Predictions of a model fitted to DFT for real and hypothetical materials:

crystal & space group & system & method & remark & result \\
\hline
Ru & P6$_3$/mmc, hexagonal & dilute solid solution of zinc & ML-r²SCAN & - & solution energy relative to the elemental solute 0.47 eV \\
Lu$_6$Al$_2$Bi$_3$C$_4$ & R3m, rhombohedral & - & ML-r2SCAN+rVV10 & - & G 51 GPa \\
Ca3AlN & Pm-3m & - & ML-r²SCAN & - & intrinsic resistivity at 300 K 36.5 uOhm cm \\
crystalline Hf3TaN4 on amorphous ZrO2 with 7 O/nm² between them & - & - & ML-r²SCAN & a learned potential made the glass; this method failed a lab check & effective work function 3.97 eV \\